Estimates for ideal, clean interfaces

monoclinic Sr2Ru3O10(100) on top of cubic ZrRh3(110) by ML-estimated r2SCAN+rVV10 -> work of interfacial separation 3.45 J m-2